Rough figures, taken from calculations and perturbed at random.

With the approximate HSE06 hybrid DFT functional, the pairing energy (energy cost of separating the pair) for neutral pair from neutral constituents for the In–vacancy pair in diamond cubic Si (Fd-3m) works out to 2.5 eV.
Checked the approximate HSE06 hybrid DFT pairing energy (energy cost of separating the pair) for neutral pair from neutral constituents for a substitutional B impurity at the Si site next to a substitutional Al impurity at the Si site in β-SiC (remark: Al_Si(0) may not be converged) and got 0.09 eV.
Question: For the S–vacancy pair moving on the Se sublattice in zinc-blende ZnSe (charge state 0), what is the three-dimensional migration energy in approximate r2SCAN meta-GGA? Answer: about 2.25 eV.
Applied to LuNiSb(110) [F-43m] with a NdRhO3(100) [Pnma] overlayer, approximate r2SCAN+rVV10 gives the interface separation energy as 2.56 J/m².
According to approximate r2SCAN meta-GGA, the segregation energy per point defect for a (10-13) grain boundary in Ru with S substituted at both the large- and small-volume sites equals about -1.64 eV.
According to approximate r2SCAN meta-GGA, the (0/-1) CTL above the VBM for a vacant Si site next to a substitutional Hf impurity at the Si site in β-Si3N4 (P63/m) (remark: Hf_Si–v_Si(0) can rearrange into a lower defect; the host may rearrange around Hf_Si–v_Si(0); the host may rearrange around Hf_Si–v_Si(-1); Hf_Si–v_Si can rearrange into a lower defect) equals about 1.20 eV.
For Cd in place of Ga or In at the interface of In0.5Ga0.5As on InP(001) (1.43×10¹⁴ per cm²), the energy difference ΔE (In site in the bulk-like region of InP minus main interfacial site) expected from approximate r2SCAN meta-GGA is 0.2 eV.
We report the approximate r2SCAN+rVV10 with HSE06 band edges Ec − EF at the interface for P63/mmc CrSb(0001) on R-3m UO2F2(0001) (remark: this method failed a lab check: a barrier's change between two metals on one substrate) as 1.1 eV.
The predicted diffusion activation energy for the Sn–vacancy pair moving on the Ag sublattice in fcc Ag, using approximate r2SCAN meta-GGA, is about 1.72 eV.
The entry for the Cu–vacancy pair moving on the Nb sublattice in bcc Nb records the approximate r2SCAN meta-GGA E_bind of the vacancy-impurity complex (attractive if > 0) as 0.43 eV.
For a system consisting of a vacant O site next to a substitutional La impurity at the Zr site in m-ZrO2, the approximate r2SCAN meta-GGA lowest total energy found for defects 3.96 Å apart minus that of the nearest pair in the +1 charge state is 0.75 eV.
